RbLi2BO3 (Pnma) by ML-r²SCAN → single-crystal elastic constant C33 83 GPa
Li10Zn4O9 (P42/nmc) by ML-r2SCAN shifted to the HSE06 gap → direct-transition absorption coefficient α(589 nm) 0 per μm